Output of a DFT surrogate for real and hypothetical materials (not calculations).

| Compound | Space group | Case | Theory | Remark | Result |
|---|---|---|---|---|---|
| monoclinic TaLuO₄(11-1) | P2/c | - | ML-DFT (r2SCAN) | - | surface energy 1.0 J/m2 |
| Y₀.₅La₀.₅InO₃/Pb₀.₅Sr₀.₅ZrO₃ grown on CaZrO₃(001) | - | - | an ML model of a dielectric-dependent hybrid with spin–orbit coupling | this method failed a lab check | electron barrier from the first layer into the second -0.1 eV |
| monoclinic Be₄CuO₅ | C2 | - | ML-r2SCAN+U | - | predicted band gap 1.6 eV |
| Ni(111) on top of LaPO₄(001) | - | - | ML-r2SCAN+rVV10 with HSE06 band edges | - | electron barrier 3.3 eV |
| tetragonal Tc₃W₂S₃ | I4/m | - | ML-DFT (r2SCAN) | - | formation energy -0.3 eV/atom |
| cubic TiZrBa₂O₆ | Fm-3m | Nb substituting for Zr | ML-hybrid DFT (HSE06) | further charges may be stable | transition level above valence band (+1/0) 3.6 eV |
| amorphous Al53B25Mg22 oxynitride with 6% N | - | - | ML-r2SCAN+rVV10 | a learned potential made the glass | formation energy -2.9 eV/atom |
| Zr(0001)/1L-Bi₂Te₃ | - | - | ML-r2SCAN+rVV10 with HSE06 band edges | this method failed a lab check | electron barrier -0.6 eV |
| tetragonal In₂LiTeSe₃ | I4₁md | In-site vacancy | ML-r2SCAN+rVV10 with HSE06 band edges | further charges may be stable | transition level above valence band (0/-1) 0.7 eV |
| tetragonal Ba₄As₂O(001) on top of hexagonal AcBr₃(10-11) | - | - | ML-r2SCAN+rVV10 | this method failed a lab check | work of separation 0.5 J/m² |
| PdCu/AlGaN₂(10-10) | - | - | ML-DFT (r2SCAN) | - | interface energy 1.8 J/m² |
| face-centered cubic Rh | - | dilute Si dopant | ML-DFT (r2SCAN) | - | heat of solution from its element -1.6 eV |